Estimates, from a fitted model

For each compound: ML-estimated lattice thermal conductivity [W m⁻¹ K⁻¹]; ML-estimated Debye temperature Θ_D [kelvin]; ML-estimated volume per atom [Å^3]; ML-estimated thermal conductivity [W/m·K]; ML-estimated Youngs modulus [gigapascals]
Mg2Pt2Sm [P-3m1] is 4.1 210 20.2 32.6 80
RuGe0.12Sb2Te0.88 is 1.3 240 23.8 2.03 100
Sr2MnAs2 is 2.1 250 27.4 2.14 68
Cr0.98Fe0.02Si2 is 11 790 11.96 10.8 360
BaCr2P3O14 [Cc] is 2.3 400 13.36 2.43 73
Ce0.91FePd3Sb11.97 is 1.4 230 24.1 1.76 100
Ca5Ga2Sb6 [Pbam] is 1.3 240 29.0 1.42 62
HfSeS is 5.4 210 23.6 6.0 62